NaMoO2 (R-3m) by ML-r²SCAN+U and HSE06 => static dielectric constant 9